Within ML-r2SCAN, Mn2FePd5 (I4/mmm) is found to have a room-temperature resistivity of 12 μΩ·cm.
amorphous Al24Mg53P23 was studied in ML-r2SCAN (remark: a learned potential made the glass), where its density (d) equals 2.3 g/cm³.
Within ML-r2SCAN+rVV10, Ge–As–Se glass (2 at.% Ge, 7 at.% As and 91 at.% Se) (remark: a learned potential made the glass) is found to have an E of 12 GPa.
The (103) face of Ti$_4$TaPd$_3$ (Pmmm) was studied in ML-RPBE, where its RPBE ΔE$_{ads}$(*N) equals -2.7 eV.